Estimated by a model fitted to DFT

film of ε-GaSe(0001) on orthorhombic Ag2O3(010)
functional: ML-r2SCAN+rVV10
interfacial work of separation: 0.59 J/m2